Estimates for ideal, clean interfaces

surrogate r²SCAN+rVV10 predicts that P42/nmc ZrO2(100) on Fm-3m Li2S(111) has a work of separation of 1.28 J/m².